# Neural-network predictions for real and hypothetical materials (not first-principles results)

ML-r2SCAN run on MgTiRhZn (F-43m) finished: colour CIELAB (L*) = 77.0
ML-r2SCAN+rVV10 run on La6AgTe5 (No. 12) finished: colour CIELAB (L*) = 51.7
ML-r2SCAN run on Pd2Pt2Au3 (No. 12) finished: colour CIELAB (L*) = 84.6
ML-r2SCAN run on Ir3SbTe2 (No. 164) finished: colour CIELAB (L*) = 78.9
ML-r2SCAN run on Pr2Hf3Mg2Ge (No. 1) finished: colour CIELAB (L*) = 78.7
ML-r2SCAN run on SrFe4P3 (No. 123) finished: colour CIELAB (L*) = 75.9
ML-r2SCAN run on LaRh2Ga2 (No. 38) finished: colour CIELAB (L*) = 78.1
ML-r2SCAN run on Y2CoGa4Ge2 (No. 139) finished: colour CIELAB (L*) = 75.5
ML-r2SCAN run on NpBi2 (P4/nmm) finished: colour CIELAB (L*) = 77.3
ML-r2SCAN run on Hf3Sc5Ta2Cu5Ni5 (P63/mmc) finished: colour CIELAB (L*) = 78.9
ML-r2SCAN+rVV10 run on NpTe2 (Immm) finished: colour CIELAB (L*) = 63.4
ML-r2SCAN run on GdTa24Nb9W3 (No. 115) finished: colour CIELAB (L*) = 76.8
ML-r2SCAN run on SrSc4Zn6 (No. 187) finished: colour CIELAB (L*) = 77.5
ML-r2SCAN run on Sc2AlIn (R-3m) finished: colour CIELAB (L*) = 79.6
ML-r2SCAN run on La2Ga2Al (No. 65) finished: colour CIELAB (L*) = 79.8
ML-r2SCAN run on Ti2RuAl (No. 51) finished: colour CIELAB (L*) = 79.6